rhombohedral MgGeTe₂ in R3̄m, substitutional Co impurity at the Mg site (Co_Mg) / ML-DD-RSH-CAM (remark: further charges may be stable) / acceptor ionization energy (1-/0): 0.37 eV
rhombohedral TlYTe₂ in R3̄m, substitutional Ac impurity at the Y site (Ac_Y) / ML-DD-RSH-CAM (remark: further charges may be stable) / acceptor ionization energy (1-/0): 1.17 eV
rhombohedral Sr₂MgCdAs₂Se in R3m, Mg vacancy (V_Mg) / ML-HSE (remark: further charges may be stable) / acceptor ionization energy (1-/0): 0.18 eV
YAlO3 in Ibca, F on O's site / ML-HSE (remark: further charges may be stable) / acceptor ionization energy (1-/0): 5.61 eV